Surrogate-model predictions

Q: What does estimated r2SCAN+rVV10 give for R-3m PtTe(0001) on Fm-3m Al(111)?
A: The ideal work of separation (W_sep) is 0.8 J/m2.

Q: What does estimated r2SCAN+rVV10 give for P4/nmm BaHCl(001) on P21/m TiS3(001)?
A: The ideal work of separation (W_sep) is 0.3 J/m2.

Q: What does estimated r2SCAN+rVV10 give for TiTe2(0001) on CuTe(001)?
A: The ideal work of separation (W_sep) is 0.3 J/m2.

Task: estimate the estimated r2SCAN+rVV10 result for I4/mcm W2B(211) on P63/mmc Hf(0001).
Answer: ideal work of separation (W_sep) 5.4 J/m2

Task: estimate the estimated r2SCAN+rVV10 result for FeB(210) on orthorhombic CsPbBr3(010) (remark: this method failed a lab check: work of separation).
Answer: ideal work of separation (W_sep) 0.7 J/m2

Task: estimate the estimated r2SCAN+rVV10 result for CoSi2(111) on V3Ge(111).
Answer: ideal work of separation (W_sep) 5 J/m2

Task: estimate the estimated r2SCAN+rVV10 result for AgCoO2(0001) on RhF3(0001).
Answer: ideal work of separation (W_sep) 2.4 J/m2

Q: What does estimated r2SCAN+rVV10 give for Re(0001) on AgAlTe2(101) (remark: this method failed a lab check: work of separation)?
A: The ideal work of separation (W_sep) is 2.1 J/m2.